Surrogate-model predictions

| compound | functional | remark | result |
|---|---|---|---|
| Au(111) in contact with YPO4(100) | estimated r2SCAN+rVV10 | this method failed a lab check: a work of adhesion's change between two substrates | ideal work of separation (W_sep) 0.62 J m⁻² |
| Na(110) on B-ended ReB2(0001) (rhenium diboride structure) | estimated r2SCAN+rVV10 | this method has passed no lab check, and failed one on pairs that react | ideal work of separation (W_sep) 1.52 J m⁻² |
| rhombohedral AlF3(10-14) on cubic SrF2(110) | estimated r2SCAN+rVV10 | - | separation work 0.58 J m⁻² |
| Fm-3m CsF(100) on R-3m KNdS2(10-11) | estimated r2SCAN+rVV10 | - | separation work 0.36 J m⁻² |
| Fm-3m ScS(100) on P4/mmm FeNi(101) | estimated r2SCAN+rVV10 | - | separation work 1.87 J m⁻² |
| Zn(0001) on HfSi2(111) (C49 structure) | estimated r2SCAN+rVV10 | this method has passed no lab check, and failed one on pairs that react | ideal work of separation (W_sep) 1.55 J m⁻² |
| hexagonal PtSb(10-11) on tetragonal ZrSiSe(001) | estimated r2SCAN+rVV10 | - | separation work 0.8 J m⁻² |
| R-3 SbI3(10-11) on Pm-3m TlCl(110) | estimated r2SCAN+rVV10 | - | separation work 0.28 J m⁻² |
| cubic YPo(100) on HfO2(001) [Pbca] | estimated r2SCAN+rVV10 | this method failed a lab check: work of separation | separation work 1.33 J m⁻² |
| Ti(0001) in contact with CaMoO4(001) | estimated r2SCAN+rVV10 | this method failed a lab check: a work of adhesion's change between two substrates | ideal work of separation (W_sep) 3.2 J m⁻² |
| Ca(001) on Si2N2O(110) (sinoite structure) | estimated r2SCAN+rVV10 | this method failed its lab check | ideal work of separation (W_sep) 2.36 J m⁻² |
| cubic KBr(100) on GaSe(0001) [P63/mmc] | estimated r2SCAN+rVV10 | - | separation work 0.2 J m⁻² |
| P42/nmc ZrO2(001) on R-3 ZnPdF6(0001) | estimated r2SCAN+rVV10 | - | separation work 0.51 J m⁻² |
| NiAl(110) in contact with corundum-structured Al2O3(11−20) | estimated r2SCAN+rVV10 | this method failed a lab check: a work of adhesion's change between two substrates | ideal work of separation (W_sep) 1.8 J m⁻² |
| tetragonal Zr3Te(100) on monoclinic ZrTe3(001) | estimated r2SCAN+rVV10 | - | separation work 2.06 J m⁻² |
| cubic VN(100) on SiC(110) [F-43m] | estimated r2SCAN+rVV10 | this method failed a lab check: work of separation | separation work 1.92 J m⁻² |
| tetragonal In(101) on hexagonal PbI2(0001) [4H polytype] | estimated r2SCAN+rVV10 | this method failed a lab check: work of separation | separation work 0.25 J m⁻² |
| orthorhombic Si2CN4(100) on cubic ZnAl2S4(100) | estimated r2SCAN+rVV10 | - | separation work 1.05 J m⁻² |
| Fm-3m CaSe(100) on I41/amd LuPO4(110) | estimated r2SCAN+rVV10 | - | separation work 0.55 J m⁻² |
| RuAl(110) in contact with V-terminated SrVO3(001) | estimated r2SCAN+rVV10 | this method has passed no lab check, and failed one on pairs that react | ideal work of separation (W_sep) 1.92 J m⁻² |
| tetragonal W2B(101) on cubic LaRu2(100) | estimated r2SCAN+rVV10 | - | separation work 4.35 J m⁻² |
| cubic HoRh(110) on orthorhombic Ca3SiO(100) | estimated r2SCAN+rVV10 | this method failed a lab check: work of separation | separation work 1.29 J m⁻² |
| cubic Rh(100) on tetragonal Ca4Bi2O(001) | estimated r2SCAN+rVV10 | this method failed a lab check: work of separation | separation work 1.98 J m⁻² |
| CoAl(110) on ReO3(110) (rhenium trioxide structure) | estimated r2SCAN+rVV10 | this method has passed no lab check, and failed one on pairs that react | ideal work of separation (W_sep) 1.26 J m⁻² |
| hexagonal Zn(10-10) on cubic YPtSb(110) | estimated r2SCAN+rVV10 | this method failed a lab check: work of separation | separation work 1.53 J m⁻² |
| cubic PdGa(111) on rhombohedral Bi(0001) | estimated r2SCAN+rVV10 | - | separation work 1.29 J m⁻² |
| tetragonal RuO2(100) on tetragonal Cu2CdSnTe4(001) | estimated r2SCAN+rVV10 | this method failed a lab check: work of separation | separation work 0.57 J m⁻² |
| tetragonal Sn(100) on cubic KF(100) | estimated r2SCAN+rVV10 | this method failed a lab check: work of separation | separation work 0.21 J m⁻² |
| hexagonal Ti5Si3(10-10) on orthorhombic Fe3Al2Si4(010) | estimated r2SCAN+rVV10 | - | separation work 3.69 J m⁻² |
| orthorhombic Ni2Si(101) on tetragonal Ba2OTe(001) | estimated r2SCAN+rVV10 | this method failed a lab check: work of separation | separation work 1 J m⁻² |
| I-42d AgAlTe2(101) on R-3c InF3(01-12) | estimated r2SCAN+rVV10 | - | separation work 1.06 J m⁻² |
| hexagonal Zr5Si3(10-10) on tetragonal Mo5Ge3(110) | estimated r2SCAN+rVV10 | - | separation work 3.85 J m⁻² |